ML-r²SCAN gives TlFe(AsO₄)₂ (space group No. 119) (remark: without LO-TO splitting) a maximum zone-center phonon frequency (no LO-TO splitting) of 896 cm⁻¹. ML-r²SCAN gives LuAlO₃ (LuAP) (space group No. 63) a static ε_r of 12.8.